Properties predicted by machine learning for known or invented materials (not simulated directly).

* 1L-PtS2 in contact with ZrTe2: ML-r²SCAN+rVV10 with HSE06 band edges (remark: this method failed a lab check) n-type barrier height 0.79 eV
* L12 Co3V, single Co ↔ V site swap, charge: 0: ML-r²SCAN energy required to interchange two atoms on nearby lattice sites 0.85 eV
* melt-quenched amorphous Si0.47La0.28Ba0.25OxNy (N/(N+O) = 0.54): ML-r²SCAN+rVV10 (remark: a learned potential made the glass) ΔE_form -2.24 eV per atom
* triclinic Bi2In2Ir3NiTi3Zr (P-1, no. 2): ML-r²SCAN static k value 33.0
* In0.875Ga0.125As0.5Sb0.5/In0.5Ga0.5As interface, coherently strained to (001)-oriented InP: ML-HSE06+SOC (remark: this method failed a lab check) conduction band discontinuity ΔE_c (positive if higher in In0.5Ga0.5As) -0.15 eV
* trigonal N18Ta5Ti7 (0001) surface (P3, no. 143): ML-r²SCAN γ_surf 1.19 J m⁻²
* amorphous As30S9Si6Se55: ML-r²SCAN+D3 (remark: a learned potential made the glass) energy of formation per atom -0.10 eV per atom
* orthorhombic CaGe2Rh5 (011) surface (Immm, no. 71): ML-r²SCAN γ_surf 1.64 J m⁻²
* rhombohedral Np2PuS6Tl2 (R-3, no. 148): ML-r²SCAN+rVV10 formation energy from the elements -1.62 eV per atom
* tetragonal Ca7N6Si (P42/nnm, no. 134): ML-r²SCAN clamped-ion permittivity ε_∞ computed with the r2SCAN functional 5.30
* rhombohedral Al6As3FFe3NaO30Si6 (R3m, no. 160), F vacancy diffusion, ion charge: -1, path: the easiest: ML-r²SCAN+U on a learned potential's paths activation barrier for hopping 4.53 eV
* Sn(100) on SnO2(100) (rutile structure): ML-r²SCAN+rVV10 (remark: this method failed a lab check) work of separation (WoS) 0.80 J m⁻²
* rhombohedral Ge2SSe2 (0001) surface (R-3m, no. 166): ML-r²SCAN+rVV10 γ_surf 0.17 J m⁻²
* monoclinic C12H13N3O6 (001) surface (P21, no. 4), from the bulk band edges: ML-r²SCAN ionization energy 5.98 eV
* orthorhombic O6WZn3 (Pbca, no. 61): ML-r²SCAN bulk modulus B_0 156 GPa
* SiC (111)B (F-43m)/Pb2OClF (001) (Cmme) interface, coincidence cell 2: ML-r²SCAN+rVV10 (remark: this method failed a lab check) work of interfacial separation 1.45 J m⁻²
* Y4C5 (100) (Pbam) deposited on SiGe (110) (F-43m): ML-r²SCAN+rVV10 with HSE06 band edges (remark: this method failed a lab check) n-type barrier height 0.77 eV
* orthorhombic PZr3 (Cmcm, no. 63): ML-r²SCAN bulk modulus B_0 124 GPa
* amorphous Ge25S53Te22: ML-r²SCAN (remark: a learned potential made the glass) static k value 8.9
* orthorhombic Ca2NbO4 (031) surface (Pbam, no. 55): ML-r²SCAN ionization energy 2.45 eV
* Ga2AsSb (001) with a VNi2Ga overlayer: ML-r²SCAN with HSE06 band edges (remark: this method failed a lab check) n-type barrier height 0.03 eV
* triclinic Hf3Mg2O12Sn2 (P-1, no. 2): ML-r²SCAN (remark: without LO-TO splitting) highest optical phonon frequency at Γ 762 cm⁻¹
* triclinic C11H10N2O5S (P-1, no. 2): ML-r²SCAN+rVV10 bulk modulus B_0 15.3 GPa
* BaGeO3/KNbO3 interface, coherently strained to (001)-oriented LaScO3: an ML model of a dielectric-dependent hybrid+SOC (remark: this method failed a lab check) conduction band discontinuity ΔE_c (positive if higher in KNbO3) 0.98 eV